Within ML-r²SCAN with HSE06 band edges, Nb_Hf in CHf2N4 (P-3m1) (remark: further charges may be stable) is found to have a transition level below conduction band (0/-1) of 0.59 eV.
SiSr (Cmcm) was studied in ML-r2SCAN, where its interband ε2 (3 eV) equals 12.9.
Within ML-r2SCAN, As4AuPd3S2 (P-4m2) is found to have a universal anisotropy index of 1.33.
Within ML-r2SCAN, Sr2Cu3AsAl4 (P-4m2) is found to have a rms Fermi velocity of 6.07 ×10⁵ m/s.
Within ML-HSE06, the (010) surface of DyGaO3 (Pnma) (from the bulk band edges) (remark: 4f levels left out) is found to have an electron affinity of 1.83 eV.
Al6CaLaSr (P6/mmm) was studied in ML-r2SCAN, where its lowest plasma frequency equals 2.93 eV.
Within ML-r²SCAN and r²SCAN+rVV10, Sr3GeSe4 (Pmn21) is found to have a reflectance below the gap of 0.174.
C3Si3V2Y4 (Pm) was studied in ML-r2SCAN, where its rms Fermi velocity equals 2.78 ×10⁵ m/s.
Within ML-r²SCAN+rVV10 with HSE06 band edges, the Fm-3m NdN (100)/P2/c YTaO4 (010) interface (remark: 4f levels left out) is found to have a conduction offset (film less substrate) of -0.89 eV.
Within ML-r²SCAN+U, Mn9O28Pm7 (Cm) is found to have a Poisson ratio of 0.273.
Fe4IrLa2Pt (P-4m2) was studied in ML-r2SCAN, where its interband ε2 (0.75 eV) equals 44.4.
AuCuInP9Y12 (P-1) was studied in ML-r2SCAN, where its sunlight absorbed by an opaque piece equals 60.1 %.
HfUSnN (P-6m2) was studied in ML-r2SCAN, where its states at Fermi level with spin-orbit coupling equals 0.551 per eV per atom.
Within ML-r2SCAN, Al2Ge4Tm2Yb (C2/m) is found to have a reflectance (650 nm) of 47.9 %.
Ca2LaLiSe4 (P2/m) was studied in ML-r²SCAN+rVV10 shifted to the HSE06 gap, where its refractive index at 589 nm equals 2.51.
Ge6O8Sr (Imm2) was studied in ML-r2SCAN, where its mean phonon frequency equals 319 cm-1.
YRuAl6 (P4/mmm) was studied in ML-r2SCAN, where its largest atomic moment equals 0.194 μB.
Within ML-r2SCAN, Ni3ReTe6 (P-31c) is found to have a volume of 22.8 Å³/atom.
AuPd2Zr (I4/mmm) was studied in ML-r2SCAN, where its lowest plasma frequency equals 4.32 eV.
Within ML-r²SCAN+rVV10, joséite-B (Bi4STe2) is found to have a cohesive energy with spin-orbit coupling of 2.40 eV/atom.
Va_Ti⁰ in C8Ti7Zr (Fm-3m) (Ti-rich) was studied in ML-r2SCAN, where its unrelaxed formation energy equals 9.6 eV.
CsKS2Sc2Se2 (C2/c) was studied in ML-r²SCAN+rVV10, where its elastic constant (C44) equals 21.2 GPa.
Within ML-r2SCAN, YMnC2 (P63/mmc) is found to have a volume of 12.2 Å³/atom.
Within ML-r²SCAN shifted to the HSE06 gap + SOC, BeBr4CsRb (P21/m) is found to have a Abbe number of 39.9.